Crystal  Space group  Case  Theory  Remark  Result
TiW(100) [Fd3̄m] [bcc (100)]/MgV₂O₆(001) [C2/m] stack  -  -  ML-r2SCAN+rVV10 with HSE06 band edges  this method failed a lab check  electron barrier 0.59 eV
Ni₅RhZn₆  No. 65  -  ML-r²SCAN  -  bulk modulus 175 GPa
bismuth metasilicate  No. 36  -  ML-HSE06, on the structure from r2SCAN  -  electronic permittivity in HSE06 4.39
Ag₃NSeO₃  No. 161  strontium replacing silver  ML-r2SCAN with HSE06 band edges  further charges may be stable  transition level above valence band (+1/0) 1.76 eV
Ba₂ZnO₃(101̄0) surface  No. 164  -  ML-r²SCAN  -  surface energy 0.58 J/m2
film of Al(001) on berlinite-structured GaPO₄(011̄2)  -  -  ML-r2SCAN+rVV10  this method failed a lab check  work of separation 0.96 J/m²
Sn₃Ge₂H₄S₆(001) surface  No. 62  -  ML-r²SCAN  -  ionization potential 5.40 eV
Sr3B2N4  Pm-3m  -  ML-r²SCAN  -  static dielectric constant 14.5